Rh2AgGe (110) (space group Fm-3m) | ML-RPBE | E_ads(H) from RPBE -0.43 eV
delta-Ni5Ga3 (221) | ML-RPBE | E_ads(H) from RPBE -0.62 eV
Fe4Co (001) (space group Fmmm) | an ML model of the study of adsorption in HSE06 (starting from r2SCAN's structures) | HSE06 ΔE_ads(H) -0.79 eV
Tl2ZrSnS4 (100) (space group Pbcm) | ML-RPBE | E_ads(H) from RPBE 1.02 eV
Rb20Cd2Hg3S15 (100) (space group Pna2_1) | ML-RPBE | E_ads(N) from RPBE 2.00 eV
Mg3TiPd2 (111) (space group Fd-3m) | ML-RPBE | E_ads(O) from RPBE -2.33 eV
CaYNi2P2 (10-12) (space group P-3m1) | ML-RPBE | E_ads(H) from RPBE -0.60 eV
HoAuPb (210) (space group F-43m) | ML-RPBE | RPBE adsorption energy of CH3 0.57 eV
KAlTe2 (space group I-42d), (110) surface | ML-RPBE | E_ads(H) from RPBE 0.86 eV
V3Ni4As4 (space group Pm), (11-1) surface | an ML model of the study of adsorption in HSE06+D4 (starting from r2SCAN's structures) | HSE06+D4 adsorption energy of hydrogen -0.81 eV
VO(AsO4) (space group P4/n), (001) surface | ML-RPBE | RPBE adsorption energy of CO -0.09 eV
Y3Ru12Bi (001) (space group P4/mmm) | ML-r2SCAN meta-GGA | E_ads of CO (r2SCAN) -1.71 eV
TaVW4Mo2 (001) (space group P-4m2) | an ML model of the study of adsorption in HSE06 (starting from r2SCAN's structures) | HSE06 ΔE_ads(Cl) -2.34 eV
CaHfN2 (10-14) (space group R-3m) | an ML model of the study of adsorption in HSE06+D4 (starting from r2SCAN's structures) | HSE06+D4 adsorption energy of hydrogen -0.04 eV
Sm3BiO3 (100) (space group C2/m) | ML-RPBE | E_ads(N) from RPBE 0.40 eV
Ca2IrSr3 (001) (space group Cm) | ML-RPBE | E_ads(H) from RPBE -0.57 eV
La3AcTi4O14 (11-20) (space group R-3m) | ML-r2SCAN meta-GGA | E_ads of CO (r2SCAN) -0.59 eV
RhRu2O6 (101) (space group Pbcn) | ML-RPBE | RPBE adsorption energy of CH3 0.22 eV
Cd3AlSb3 (110) (space group Pnma) | an ML model of the study of adsorption in HSE06 (starting from r2SCAN's structures) | adsorption energy E_ads of CO calculated with the HSE06 hybrid functional -0.26 eV
MgEu4Ag (311) (space group F-43m) | an ML model of the study of adsorption in HSE06 (starting from r2SCAN's structures) | adsorption energy E_ads of CO calculated with the HSE06 hybrid functional -1.72 eV
Sc15Zr7Al13C28 (10-11) (space group R3) | ML-RPBE | E_ads(C) from RPBE 2.07 eV
YAgCu (110) (space group Cmcm) | an ML model of the study of adsorption in HSE06 (starting from r2SCAN's structures) | adsorption energy E_ads of CO calculated with the HSE06 hybrid functional -1.34 eV
ScMgZr2C (102) (space group P4/mmm) | ML-RPBE | RPBE adsorption energy of CO -3.04 eV
MoAg3 (111) (space group Pm-3m) | ML-RPBE | E_ads(O) from RPBE -0.35 eV